Surrogate-model predictions

Cr(110) coating on CoSi(001) (FeSi type) | surrogate r2SCAN+rVV10 (remark: this method has passed no lab check, and failed one on pairs that react) | work of separation W_sep 4.1 J/m^2
Ti3O(0001) covered by ZrSi(010) | surrogate r2SCAN+rVV10 | work of separation W_sep 4.3 J/m^2